Estimates for ideal, clean interfaces

Calculations on P42/mnm MgH2(100) on I41/a SrMoO4(101) with estimated r²SCAN+rVV10 yield a work of separation (WoS) of 0.43 J/m^2. Calculations on F-43m GaP(110) on I4/mmm Tb2O2Te(101) with estimated r²SCAN+rVV10 yield a work of separation (WoS) of 0.72 J/m^2. With estimated r²SCAN+rVV10, we obtain for P63/mmc BN(0001) on Fm-3m SrSe(100) a work of separation (WoS) of 0.31 J/m^2. Calculations on rhombohedral antimony triiodide (10-11) with a tetragonal hafnium oxide (001) overlayer with estimated r²SCAN+rVV10 yield a work of separation (WoS) of 0.51 J/m^2. With estimated r²SCAN+rVV10, we obtain for rhombohedral titanium(III) oxide (0001) with a tetragonal dimolybdenum nitride (100) overlayer a work of separation (WoS) of 2.06 J/m^2. With estimated r²SCAN+rVV10, we obtain for monoclinic hafnium trisulfide (001) with a rhombohedral KPrS2(10-14) overlayer a work of separation (WoS) of 0.34 J/m^2. Calculations on Pnma LaGaO3(100) on P-4m2 InGaP2(112) [zincblende (110)] with estimated r²SCAN+rVV10 yield a work of separation (WoS) of 1.52 J/m^2. With estimated r²SCAN+rVV10, we obtain for cubic rhodium silicide (111) with a cubic TmIn3(111) overlayer a work of separation (WoS) of 3 J/m^2. Calculations on tetragonal Sr3Ti2O7(001) with a tetragonal barium titanate (100) overlayer with estimated r²SCAN+rVV10 yield a work of separation (WoS) of 2.91 J/m^2. With estimated r²SCAN+rVV10, we obtain for rhombohedral RbLuS2(0001) with a trigonal palladium ditelluride (0001) overlayer (remark: this method failed a lab check: work of separation) a work of separation (WoS) of 0.33 J/m^2. Calculations on rhombohedral yttrium iodide (0001) with a hexagonal dysprosium(10-11) overlayer with estimated r²SCAN+rVV10 (remark: this method failed a lab check: work of separation) yield a work of separation (WoS) of 0.72 J/m^2. Calculations on tetragonal AlInP2(100) [zincblende (110)] with a cubic magnesium ditelluride (110) overlayer with estimated r²SCAN+rVV10 yield a work of separation (WoS) of 0.75 J/m^2. With estimated r²SCAN+rVV10, we obtain for monoclinic zirconium triselenide (001) with a cubic TiW(111) [bcc (111)] overlayer (remark: this method failed a lab check: work of separation) a work of separation (WoS) of 3.3 J/m^2. Calculations on calcium(111) bonded to zirconium carbide (001) with estimated r²SCAN+rVV10 (remark: this method has passed no lab check, and failed one on pairs that react) yield an interfacial cleavage energy of 1.69 J/m^2. With estimated r²SCAN+rVV10, we obtain for cubic YPt2(111) with a hexagonal neodymium(0001) overlayer a work of separation (WoS) of 3.14 J/m^2. Calculations on tungsten(110) bonded to dimolybdenum nitride (100) with estimated r²SCAN+rVV10 (remark: this method has passed no lab check, and failed one on pairs that react) yield an interfacial cleavage energy of 4.47 J/m^2. With estimated r²SCAN+rVV10, we obtain for P63/mmc V2GaC(0001) on R-3m RbHoS2(0001) (remark: this method failed a lab check: work of separation) a work of separation (WoS) of 0.4 J/m^2. Calculations on cubic TmIn3(100) with a cubic diiridium phosphide (111) overlayer with estimated r²SCAN+rVV10 yield a work of separation (WoS) of 3.1 J/m^2. With estimated r²SCAN+rVV10, we obtain for cubic TiW(100) [bcc (100)] with a hexagonal Nb3Se4(10-10) overlayer a work of separation (WoS) of 2.24 J/m^2. With estimated r²SCAN+rVV10, we obtain for rhombohedral boron suboxide (01-12) with a cubic LaRh2(100) overlayer (remark: this method failed a lab check: work of separation) a work of separation (WoS) of 3.99 J/m^2. With estimated r²SCAN+rVV10, we obtain for R-3m Bi(01-12) on Fm-3m TbAs(100) a work of separation (WoS) of 0.65 J/m^2. With estimated r²SCAN+rVV10, we obtain for R-3m Ti8C5(01-12) on Pm-3m BaZrO3(100) (remark: this method failed a lab check: work of separation) a work of separation (WoS) of 2.98 J/m^2. Calculations on cubic zirconium nitride (100) with a hexagonal holmium(0001) overlayer with estimated r²SCAN+rVV10 yield a work of separation (WoS) of 2.31 J/m^2. With estimated r²SCAN+rVV10, we obtain for Pnma Pt2Ge3(100) on Pnma Cd2GeAs4(001) (remark: this method failed a lab check: work of separation) a work of separation (WoS) of 1.63 J/m^2. Calculations on cubic Ba3SnO(110) with a rhombohedral nickel(II) sulfide (02-21) overlayer with estimated r²SCAN+rVV10 yield a work of separation (WoS) of 1.45 J/m^2. Calculations on hexagonal SrCuAs(10-10) with a cubic HoHg(100) overlayer with estimated r²SCAN+rVV10 (remark: this method failed a lab check: work of separation) yield a work of separation (WoS) of 1.87 J/m^2. With estimated r²SCAN+rVV10, we obtain for P21/c Co2Al9(101) on P-3m1 Hf2N2S(0001) (remark: this method failed a lab check: work of separation) a work of separation (WoS) of 2.03 J/m^2. Calculations on orthorhombic dinickel silicide (101) with a cubic niobium(110) overlayer with estimated r²SCAN+rVV10 yield a work of separation (WoS) of 4.54 J/m^2. With estimated r²SCAN+rVV10, we obtain for cubic platinum diphosphide (100) with a cubic calcium(100) overlayer (remark: this method failed a lab check: work of separation) a work of separation (WoS) of 2.63 J/m^2. Calculations on rhombohedral copper gallium oxide (11-20) with a cubic iron(110) overlayer with estimated r²SCAN+rVV10 (remark: this method failed a lab check: work of separation) yield a work of separation (WoS) of 1.87 J/m^2. Calculations on rhombohedral tellurium trioxide (01-12) with a cubic LaRh2(111) overlayer with estimated r²SCAN+rVV10 (remark: this method failed a lab check: work of separation) yield a work of separation (WoS) of 4.39 J/m^2. Calculations on orthorhombic Cd2GeAs4(100) with a trigonal silicon ditelluride (0001) overlayer with estimated r²SCAN+rVV10 (remark: this method failed a lab check: work of separation) yield a work of separation (WoS) of 0.36 J/m^2.